Calculated results with some random noise added

- β-Si3N4, P on Si's site next to Ti on Si's site: approximate HSE06 (remark: some electrons of P_Si–Ti_Si(-3) may be the host's own; some electrons of P_Si–Ti_Si(-4) may be the host's own; P_Si–Ti_Si(-4) may not be converged) position of the -3/-4 level above the VBM 5.91 eV
- monoclinic HfO2, vacancy of O next to a vacancy of O: approximate HSE06 thermodynamic charge transition level (0/-1) from the valence band 4.25 eV
- Pt, Pt-site Ge with an adjacent Pt vacancy, fcc: approximate r2SCAN rate-limiting migration barrier (in all three dimensions) 0.46 eV
- diamond cubic Si (space group Fd-3m), Si monovacancy as a nearest neighbour of In substituting for Si: approximate HSE06 fixed-charge binding energy (q = +1) 2.95 eV